Approximate values from a learned model for materials that may not exist (not first-principles results):

Task: estimate the ML-r²SCAN result for Sc5TaCo6 (Imma).
Answer: reflectance (dip in reflectance) 44.3 %

Task: estimate the ML-r²SCAN result for Hf2Co2Ir2AgAl (P-4m2).
Answer: reflectance (dip in reflectance) 41.4 %